To the reader: each result here is what a machine-learned model estimates the named functional would give, not a calculation or measurement. Some random noise has been added.

Surrogate r²SCAN predicts the relaxed work of separation (cost per unit area of detaching the film, with the impurity on the more favourable face) for a layer of TiN(001) on a substrate of Mo5Si3(101) (W5Si3 type) with B at a dose of 1.3e15 cm^-2 sandwiched between them (remark: not checked against measurements) to be 1.30 J m-2.
The surrogate r²SCAN functional places the interface segregation energy for a single Sc interstitial at the plane of contact between Ni2Si (Co2Si type) and Ge(110) (remark: an idealized interface) at -2.77 eV.
The surrogate HSE06 prediction for the pair binding energy (neutral defects, positive if bound) of Pt on Si's site next to interstitial N in diamond cubic Si (Fd-3m) is 0.9 eV.
The surrogate HSE06 functional places the binding energy (positive if they attract) (between neutral defects) for Si_{O}-P_{Be} in wurtzite BeO (P6₃mc) at 4.78 eV.
We report the surrogate HSE06 association energy (energy released on pairing) for neutral defects for a pair made of Ti-site Mo and a W interstitial defect (Mo(Ti)–Wᵢ) in rutile (TiO₂) as 2.46 eV.
Using surrogate r²SCAN+rVV10, we find that the work of separation (relaxed, with the impurity staying on whichever surface gives the lower energy) for a film of Ru(0001) on SrO(110) (rock salt type) with N at a coverage of 3/4 ML at the interface (remark: this method failed a lab check: a work of adhesion's change between two substrates) is 1.32 J m-2.
Using surrogate r²SCAN, we find that the segregation energy per dopant atom for N at a site normally held by Si at the TaV2 (relaxed from COD 1527465)/Si(110) interface (remark: an idealized interface) is -2.74 eV.
